Predictions of a model fitted to DFT for known or invented materials (not simulated directly):

Crystal & Space group & Theory & Result \\
\hline
orthorhombic HgMn3Ge3Se4S3 & Pmc21, orthorhombic & ML-HSE06 hybrid DFT & electronic permittivity 8.3 \\
KPb & P212121 & ML-r²SCAN and r²SCAN+rVV10 & electronic permittivity 12.3 \\
triclinic GaMgSF5 & P-1, triclinic & ML-HSE06 hybrid DFT & electronic permittivity 2.33 \\
orthorhombic SnUFr6HCl14 & Cmcm, orthorhombic & ML-HSE06 hybrid DFT & electronic permittivity 2.84 \\
tetragonal Ga4SiSb2Se & I-42m, tetragonal & ML-r2SCAN meta-GGA & electronic permittivity by r2SCAN 13.4 \\
tetragonal V5SbO15 & P4/n, tetragonal & ML-r2SCAN meta-GGA & electronic permittivity 6.01 \\
monoclinic Mn8Mg8OTe3Po12 & C2, monoclinic & ML-r2SCAN meta-GGA & electronic permittivity by r2SCAN 7.94 \\
Ga7S10 & R32 & ML-HSE06, on the structure from r²SCANh & electronic permittivity in HSE06 5.08 \\
hexagonal AlBa3N3 & P63/m, hexagonal & ML-HSE06 hybrid DFT & electronic permittivity 5.80 \\
InAl(BO3)2 & P-1 & ML-HSE06, on the structure from r²SCAN+U & electronic permittivity 3.18 \\
orthorhombic V2O8S & Pnma, orthorhombic & ML-HSE06 hybrid DFT & electronic permittivity 4.00 \\
trigonal TcLiKC9SF11 & P-31c, trigonal & ML-r2SCAN meta-GGA & electronic permittivity by r2SCAN 2.52 \\
triclinic Sc4SiP4S10 & P-1, triclinic & ML-r2SCAN meta-GGA & electronic permittivity by r2SCAN 6.86 \\
monoclinic TiCuF6 & C2/c, monoclinic & ML-HSE06 hybrid DFT & electronic permittivity 2.49 \\
triclinic C19H20O4 & P1, triclinic & ML-r2SCAN meta-GGA & electronic permittivity by r2SCAN 2.72 \\
monoclinic Pa3Np6SbP2S18 & P21/m, monoclinic & ML-r2SCAN meta-GGA & electronic permittivity by r2SCAN 10.9 \\
monoclinic Hg2BeNaK2I5 & Cc, monoclinic & ML-r2SCAN meta-GGA & electronic permittivity 3.67 \\
triclinic CaFe2As4O14 & P-1, triclinic & ML-r²SCAN+U and HSE06 & electronic permittivity 3.36 \\
Ti2BeZnN4 & P-4m2 & ML-HSE06 hybrid DFT & electronic permittivity 6.56 \\
trigonal MgCd2S3 & P-3m1, trigonal & ML-r2SCAN meta-GGA & electronic permittivity 6.73 \\
hexagonal Sr3BO3As & P63/mmc, hexagonal & ML-r2SCAN meta-GGA & electronic permittivity by r2SCAN 4.52 \\
CaHfV2O8 & I-4m2 & ML-r2SCAN meta-GGA & electronic permittivity 4.38 \\
rhombohedral Mo4Se5S3 & R3m, rhombohedral & ML-r2SCAN meta-GGA & electronic permittivity 12.7 \\
monoclinic CaKHS & P21, monoclinic & ML-r2SCAN meta-GGA & electronic permittivity by r2SCAN 3.42 \\
triclinic C15H15NO4 & P-1, triclinic & ML-r2SCAN meta-GGA & electronic permittivity by r2SCAN 2.95 \\
monoclinic V2PbO6 & C2/m, monoclinic & ML-r²SCAN+U and HSE06 & electronic permittivity 4.84 \\
GaZnO2 & Immm & ML-r2SCAN meta-GGA & electronic permittivity 5.11 \\
monoclinic Mo2AgErO8 & C2/m, monoclinic & ML-HSE06 hybrid DFT & electronic permittivity 4.16 \\
KCuMgTe2 & P3m1 & ML-r2SCAN meta-GGA & electronic permittivity by r2SCAN 6.29 \\
BaY2Se4 & Pnma & ML-r²SCAN and r²SCAN+rVV10 & electronic permittivity 6.13 \\
orthorhombic LiNaGe2O5 & Pbcn, orthorhombic & ML-r2SCAN meta-GGA & electronic permittivity by r2SCAN 2.86 \\
orthorhombic SnHfO4 & Pca21, orthorhombic & ML-HSE06 hybrid DFT & electronic permittivity 4.03 \\